Machine-learning estimates, not calculations

formula; system; theory; neutral-state association energy [eV]
α-quartz SiO2; hafnium on the silicon site next to tellurium in place of one oxygen atom; ML-estimated HSE06; 0.44